## Cu3Co on amorphous HfO2
ML-r²SCAN results
remark: a learned potential made the glass
unrelaxed work of separation: 1.37 J/m²